Estimated by a model fitted to DFT

[surrogate r²SCAN+rVV10] AlGa3N4(010) [wurtzite (11-20)]/silver pertechnetate (001) interface: work of separation = 1.7 J/m²
[surrogate r²SCAN+rVV10] nickel monoaluminide (110)/zirconium diboride (0001) interface: work of separation = 4.2 J/m²
[surrogate r²SCAN+rVV10] PdCu3(100)/indium(110) interface: work of separation = 2.6 J/m²
[surrogate r²SCAN+rVV10] I4/mmm Pt2Si(101) on P63/mmc Dy(0001): work of separation = 3.9 J/m²
[surrogate r²SCAN+rVV10] Ti-terminated Ti2SC(0001) with an aluminum(001) overlayer (remark: this method has passed no lab check, and failed one on pairs that react): work of separation = 3.9 J/m²
[surrogate r²SCAN+rVV10] P6/mmm TaB2(10-11) on R-3m GeSb2Te4(0001) (remark: this method failed a lab check: work of separation): work of separation = 0.7 J/m²
[surrogate r²SCAN+rVV10] Pnma TiB(001) on Pmn21 Cu2CdGeS4(010) (remark: this method failed a lab check: work of separation): work of separation = 2.7 J/m²
[surrogate r²SCAN+rVV10] FeAl6(100)/tetragonal germanium dioxide (110) interface (remark: this method failed a lab check: work of separation): work of separation = 1.7 J/m²